Surrogate-model predictions (not simulated directly):

[ML-r²SCAN+rVV10] SrIn2As2 [P63/mmc], at 300 K: isotopically pure lattice thermal conductivity = 5.4 W/mK
[ML-r²SCAN] LaCrSbO6 [R-3], at T = 300 K: isotopically pure lattice thermal conductivity = 4.1 W/mK